A fitted model's guesses:

a-Si0.6La0.4O1.8 on a Si3Ge substrate | ML-r2SCAN with hybrid band edges (remark: a learned potential made the glass; this method failed a lab check) | conduction band discontinuity (Si0.6La0.4O1.8 relative to Si3Ge): 2.8 eV
a-Nd0.6Al0.4O1.5 on a 1L MoS2 substrate | ML-r2SCAN with hybrid band edges (remark: a learned potential made the glass; this method failed a lab check; 4f levels left out) | conduction band discontinuity (Nd0.6Al0.4O1.5 relative to MoS2): 3.4 eV
amorphous Al0.5Zn0.5O0.76N0.33 on Ge | ML-r2SCAN with hybrid band edges (remark: a learned potential made the glass; this method failed a lab check) | conduction band discontinuity (Al0.5Zn0.5O0.76N0.33 relative to Ge): 1.1 eV
a-Be0.8Y0.2O1.9 on a GaN substrate | ML-r2SCAN with hybrid band edges (remark: a learned potential made the glass; this method failed a lab check) | conduction band discontinuity (Be0.8Y0.2O1.9 relative to GaN): 2.8 eV
a-Ti0.7Ga0.3O1.85 on a SiGe3 substrate | ML-r2SCAN with hybrid band edges (remark: a learned potential made the glass; this method failed a lab check) | conduction band discontinuity (Ti0.7Ga0.3O1.85 relative to SiGe3): 0.9 eV
amorphous La1O1.29N0.14 on Si3Ge | ML-r2SCAN with hybrid band edges (remark: a learned potential made the glass; this method failed a lab check) | conduction band discontinuity (La1O1.29N0.14 relative to Si3Ge): 1.5 eV
a-Ti2O3 on a GaN substrate | ML-r2SCAN with hybrid band edges (remark: a learned potential made the glass; this method failed a lab check) | conduction band discontinuity (Ti2O3 relative to GaN): 0.5 eV
amorphous Ti0.7Si0.3O2 on InAlAs2 | ML-r2SCAN with hybrid band edges (remark: a learned potential made the glass; this method failed a lab check) | conduction band discontinuity (Ti0.7Si0.3O2 relative to InAlAs2): 0.8 eV
a-Y0.8Sr0.2O1.4 on a GaN substrate | ML-r2SCAN with hybrid band edges (remark: a learned potential made the glass; this method failed a lab check) | conduction band discontinuity (Y0.8Sr0.2O1.4 relative to GaN): 1.4 eV
a-HfO1.22N0.52 on a Ge substrate | ML-r2SCAN with hybrid band edges (remark: a learned potential made the glass; this method failed a lab check) | conduction band discontinuity (Hf1O1.22N0.52 relative to Ge): 2.0 eV
a-La2O3 on a 3C-SiC substrate | ML-r2SCAN with hybrid band edges (remark: a learned potential made the glass; this method failed a lab check) | conduction band discontinuity (La2O3 relative to 3C-SiC): 2.8 eV
a-B2Ba2O5 on a GaN substrate | ML-r2SCAN with hybrid band edges (remark: a learned potential made the glass; this method failed a lab check) | conduction band discontinuity (B2Ba2O5 relative to GaN): 2.0 eV
a-Nb0.8Ge0.2O2.4 on a 4H-SiC substrate | ML-r2SCAN with hybrid band edges (remark: a learned potential made the glass; this method failed a lab check) | conduction band discontinuity (Nb0.8Ge0.2O2.4 relative to 4H-SiC): 0.0 eV
a-B0.9Zn0.1O1.45 on a GaN substrate | ML-r2SCAN with hybrid band edges (remark: a learned potential made the glass; this method failed a lab check) | conduction band discontinuity (B0.9Zn0.1O1.45 relative to GaN): 4.1 eV
amorphous Sn0.6B0.4O1.8 on GaN | ML-r2SCAN with hybrid band edges (remark: a learned potential made the glass; this method failed a lab check) | conduction band discontinuity (Sn0.6B0.4O1.8 relative to GaN): -0.2 eV
a-Nb2Sr2O7 on a Si substrate | ML-r2SCAN with hybrid band edges (remark: a learned potential made the glass; this method failed a lab check) | conduction band discontinuity (Nb2Sr2O7 relative to Si): 0.9 eV
a-Zr0.9P0.1O2.05 on an InAlAs2 substrate | ML-r2SCAN with hybrid band edges (remark: a learned potential made the glass; this method failed a lab check) | conduction band discontinuity (Zr0.9P0.1O2.05 relative to InAlAs2): 1.4 eV
a-Hf0.6La0.4O1.54N0.17 on an InGaP2 substrate | ML-r2SCAN with hybrid band edges (remark: a learned potential made the glass; this method failed a lab check) | conduction band discontinuity (Hf0.6La0.4O1.54N0.17 relative to InGaP2): 1.8 eV
a-Ga0.8In0.2O1.29N0.14 on a GaAs substrate | ML-r2SCAN with hybrid band edges (remark: a learned potential made the glass; this method failed a lab check) | conduction band discontinuity (Ga0.8In0.2O1.29N0.14 relative to GaAs): -0.6 eV
amorphous NbNO5 on InP | ML-r2SCAN with hybrid band edges (remark: a learned potential made the glass; this method failed a lab check) | conduction band discontinuity (NbNO5 relative to InP): 1.4 eV
a-La0.6Al0.4O1.5 on a 1L MoTe2 substrate | ML-r2SCAN with hybrid band edges (remark: a learned potential made the glass; this method failed a lab check) | conduction band discontinuity (La0.6Al0.4O1.5 relative to MoTe2): 2.9 eV
a-Ti0.9Sc0.1O1.95 on a Ge7Sn substrate | ML-r2SCAN with hybrid band edges (remark: a learned potential made the glass; this method failed a lab check) | conduction band discontinuity (Ti0.9Sc0.1O1.95 relative to Ge7Sn): 1.5 eV
amorphous Y0.9Be0.1O1.45 on SiGe3 | ML-r2SCAN with hybrid band edges (remark: a learned potential made the glass; this method failed a lab check) | conduction band discontinuity (Y0.9Be0.1O1.45 relative to SiGe3): 2.3 eV
a-V2O5 on a GaN substrate | ML-r2SCAN with hybrid band edges (remark: a learned potential made the glass; this method failed a lab check) | conduction band discontinuity (V2O5 relative to GaN): 0.6 eV
a-Lu0.8Ti0.2O1.6 on a 4H-SiC substrate | ML-r2SCAN with hybrid band edges (remark: a learned potential made the glass; this method failed a lab check) | conduction band discontinuity (Lu0.8Ti0.2O1.6 relative to 4H-SiC): 0.2 eV
a-Y0.7Zr0.3O1.65 on a Si substrate | ML-r2SCAN with hybrid band edges (remark: a learned potential made the glass; this method failed a lab check) | conduction band discontinuity (Y0.7Zr0.3O1.65 relative to Si): 1.6 eV
amorphous In0.7Y0.3N1 on Ge | ML-r2SCAN with hybrid band edges (remark: a learned potential made the glass; this method failed a lab check) | conduction band discontinuity (In0.7Y0.3N1 relative to Ge): -0.2 eV
a-Ga0.6Dy0.4O1.5 on a GaN substrate | ML-r2SCAN with hybrid band edges (remark: a learned potential made the glass; this method failed a lab check; 4f levels left out) | conduction band discontinuity (Ga0.6Dy0.4O1.5 relative to GaN): 0.8 eV
a-Y2O3 on a Ge substrate | ML-r2SCAN with hybrid band edges (remark: a learned potential made the glass; this method failed a lab check) | conduction band discontinuity (Y2O3 relative to Ge): 2.4 eV
a-Zr0.6Sc0.4O1.8 on a 1L WSe2 substrate | ML-r2SCAN with hybrid band edges (remark: a learned potential made the glass; this method failed a lab check) | conduction band discontinuity (Zr0.6Sc0.4O1.8 relative to WSe2): 1.4 eV
a-AlGdO3 on a GaN substrate | ML-r2SCAN with hybrid band edges (remark: a learned potential made the glass; this method failed a lab check) | conduction band discontinuity (AlGdO3 relative to GaN): 2.0 eV
a-Y0.8Ca0.2O1.4 on a GaAs substrate | ML-r2SCAN with hybrid band edges (remark: a learned potential made the glass; this method failed a lab check) | conduction band discontinuity (Y0.8Ca0.2O1.4 relative to GaAs): 1.7 eV